Q: What does ML-DFT (r2SCAN) give for ScW2Si6 (100) (space group C222)?
A: The work function Φ is 4.1 eV.

Q: What does ML-DFT (r2SCAN) give for Mo4C3 (101) (space group C2/m)?
A: The work function Φ is 4.3 eV.

Q: What does ML-DFT (r2SCAN) give for PtGaGe (110) (space group F-43m)?
A: The work function Φ is 4.8 eV.

Q: What does ML-DFT (r2SCAN) give for NiAs-type IrSb (11-20)?
A: The work function Φ is 4.9 eV.

Task: estimate the ML-r2SCAN+rVV10 result for the (150) surface of Cr3OSe2 (space group Cmcm).
Answer: work function Φ 4.4 eV

Q: What does ML-DFT (r2SCAN) give for TiPt5Si (118) (space group I4/mmm)?
A: The work function Φ is 5.2 eV.

Task: estimate the ML-DFT (r2SCAN) result for the (121) surface of BaCaMg10Al4 (space group Immm).
Answer: work function Φ 3.6 eV

Q: What does ML-r2SCAN+rVV10 give for the (01-11) surface of CoPtSb2 (space group P-3m1)?
A: The work function Φ is 4.7 eV.

Task: estimate the ML-DFT (r2SCAN) result for SrWGa4 (150) (space group Cmcm).
Answer: work function Φ 3.6 eV

Q: What does ML-r2SCAN+rVV10 give for Sc3CuO (11-20) (space group R-3c)?
A: The work function Φ is 2.8 eV.

Task: estimate the ML-DFT (r2SCAN) result for Nb3Cu4Si4 (001) (space group Pmmn).
Answer: work function Φ 4.7 eV

Task: estimate the ML-DFT (PBEsol) result for the (010) surface of V2Ga5Zn5 (space group Cmcm).
Answer: work function Φ 4.4 eV